AlInP₂ (100) (P-4m2) [zincblende (110)]/Sc₂Te₃ (001) (Fddd)
functional: ML-r2SCAN+rVV10
smallest cross-interface atomic separation: 2.59 angstrom

C2/m Nb6C5(11-1) on R-3c Al2O3(01-12)
functional: ML-r2SCAN+rVV10
smallest cross-interface atomic separation: 2.10 angstrom

ZnAl₂O₄ (100) (Fd-3m)/MgAs₄ (101) (P4₁2₁2)
functional: ML-r2SCAN+rVV10
smallest cross-interface atomic separation: 1.88 angstrom

SrCO₃ (101) (Pnma)/CaTe (100) (Fm-3m)
functional: ML-r2SCAN+rVV10
smallest cross-interface atomic separation: 2.35 angstrom

Fm-3m LaH2(110) on R-3c GaBO3(10-11)
functional: ML-r2SCAN+rVV10
smallest cross-interface atomic separation: 2.08 angstrom

Mg₃NF₃ (100) (Pm-3m)/KCl (100) (Fm-3m)
functional: ML-r2SCAN+rVV10
smallest cross-interface atomic separation: 2.69 angstrom

P63/mmc Hf(10-10) on Fm-3m Rb2S(110), fit 3
functional: ML-r2SCAN+rVV10
smallest cross-interface atomic separation: 2.51 angstrom

Pm-3m ThTe(100) on Fd-3m C(111), fit 3
functional: ML-r2SCAN+rVV10
smallest cross-interface atomic separation: 2.31 angstrom